# ML estimates for known or invented materials

ML-r2SCAN predicts that the (100) surface of Fe2Al5IrO12 (P-1) has a CO adsorption energy using the regularized-restored SCAN (r²SCAN) functional of -1.25 eV.

ML-r²SCAN+rVV10 gives monoclinic CsK7ScSb7Cl32 (C2/c) (remark: without LO-TO splitting) an ω_max(Γ) of 333 cm-1.

ML-r²SCAN+rVV10 predicts that orthorhombic Y6Sc9Si5Se10 (Immm) has a modulus of rigidity (G) of 58 GPa.

ML-r²SCAN+rVV10 gives the cubic BaF2(111)/cubic VN(100) interface (remark: this method failed a lab check) a separation work of 0.75 J m-2.

an ML model of a learned potential predicts that amorphous As14Sb5Se43S38 has a mass density ρ_m of 3.53 g/cm^3.

ML-r2SCAN gives tetragonal Pd4Au3Zn (I4/mmm) a plasma energy of 5.31 eV.

ML-r2SCAN predicts that Ir3Si7 (Im-3m) has a plasma energy of 2.71 eV.

ML-HSE06 predicts that trigonal FeTeO3 (P312) has a high-frequency dielectric constant of 4.20.